| crystal | symmetry | functional | electron band mass [mₑ] |
|---|---|---|---|
| Cs2ZrMo3O12 | No. 15 | ML-r²SCAN | 3.5 |
| K2Rb2Ge2As2PtS2 | Ibam | ML-r²SCAN | 0.64 |
| Sr2AlWO6 | No. 139 | ML-r2SCAN+U | 1.15 |
| Mg2BeCdSe4 | No. 15 | ML-r2SCAN+rVV10 | 0.230 |
| LiVIrSO8 | Pmc21 | ML-r2SCAN+U | 5.0 |
| Y3GeBi3Sb4S16 | P4/mnc | ML-HSE06+SOC | 0.42 |
| Ge24H20BrTaO3 | No. 1 | ML-r2SCAN+rVV10 | 1.16 |
| Cs2LiAlBr6 | No. 225 | ML-r2SCAN+rVV10 | 0.40 |
| C10H7Cu3I2N2Te | No. 12 | ML-r2SCAN+rVV10 | 3.6 |
| C13H12F3N5 | No. 2 | ML-r²SCAN | 7.1 |
| KPH2 | Pmmn | ML-r²SCAN | 0.53 |
| RbPuO(AsO4) | No. 15 | ML-r²SCAN | 4.3 |
| K4Tl3SbSe8 | P1 | ML-r²SCAN | 0.74 |
| Ru16H39LiO6Si3 | No. 146 | ML-r2SCAN+rVV10 | 3.8 |
| K2Pt3S4 | No. 69 | ML-r²SCAN | 1.01 |
| K4Sr2SnAs4 | No. 9 | ML-r2SCAN+rVV10 | 0.223 |
| HgTiTeO6 | No. 149 | ML-r2SCAN+rVV10 | 0.41 |
| Cs3CaHg2F9 | No. 164 | ML-r²SCAN | 0.56 |
| Cs2TeCl6 | No. 225 | ML-r2SCAN+rVV10 | 0.70 |
| Mg5CaO6 | No. 12 | ML-r2SCAN, without spin-orbit coupling, over all directions | 0.40 |
| Hf2(ZrN2)N2 | No. 15 | ML-r²SCAN | 0.55 |
| C8H16CuSb8Zn | No. 2 | ML-r2SCAN+rVV10 | 0.89 |
| KRaBiWO6 | No. 216 | ML-r2SCAN+rVV10 | 1.01 |
| CsLi6BiO6 | No. 166 | ML-r²SCAN | 0.58 |